Predictions of a model fitted to DFT for real and hypothetical materials:

Calculations on YH3 (R-3) with ML-r²SCAN yield a G-modulus of 48 GPa.
With ML-r²SCAN, we obtain for ordered YGa0.75In0.25 (Pm) a G-modulus of 45 GPa.
Calculations on Ti2Pt7 (R-3m) with ML-r²SCAN yield a G-modulus of 98 GPa.
With ML-r2SCAN+rVV10, we obtain for VTlBr6 (C2/c) a G-modulus of 7 GPa.
Calculations on Y26Te9P2C3S12 (P3m1) with ML-r²SCAN yield a G-modulus of 53 GPa.
With ML-r2SCAN+rVV10, we obtain for Pd2Sc2O7 (Fd-3m) a G-modulus of 115 GPa.
With ML-r²SCAN, we obtain for FeCrLaSi2B12C3 (P4/nmm) a G-modulus of 178 GPa.
Calculations on CaLa4S5 (C2/m) with ML-r2SCAN+rVV10 yield a G-modulus of 43 GPa.